Estimates, from a fitted model

# ML-estimated formation enthalpy [eV per atom]; ML-estimated atomic volume [Å³/atom]; ML-estimated Debye temperature [kelvin]
gallium monobromide: -0.72 28.2 170
CuPt6Cr2: -0.19 14.38 290
K3Fe2NO7: -1.52 15.37 310
AsO: -1.04 17.43 220
LaLi2: -0.02 27.2 200
Cd2Na3 (P42/mnm): -0.07 29.8 170
La2.96Ti0.04Bi5O12: -2.22 16.82 270
Y2S17 (R-3m): -0.65 25.0 220